Machine-learning estimates for materials that may not exist (not first-principles results):

SrPd₂AuSe₄ (I-42m, No. 121) / ML-r2SCAN meta-GGA / reflectivity for light of wavelength 650 nm 40.6 %
HfZr₂NbN₄ (P2/m, No. 10) / ML-r2SCAN meta-GGA / reflectivity for light of wavelength 650 nm 87.4 %
YAgAl2In (I4mm) / ML-r2SCAN meta-GGA / reflectivity for light of wavelength 650 nm 57.8 %
ScMg (C2/m, No. 12) / ML-r2SCAN meta-GGA / reflectivity for light of wavelength 650 nm 58.3 %
V4GaC2P (P-6m2) / ML-r2SCAN meta-GGA / reflectivity for light of wavelength 650 nm 51.6 %
Mg₂Pd (I4/mmm, No. 139) / ML-r2SCAN meta-GGA / reflectivity for light of wavelength 650 nm 71.2 %
CuPdY₃ (P2₁/m, No. 11) / ML-r2SCAN meta-GGA / reflectivity for light of wavelength 650 nm 59.1 %
SrSnPt₂As₂ (P-62m, No. 189) / ML-r2SCAN meta-GGA / reflectivity for light of wavelength 650 nm 50.2 %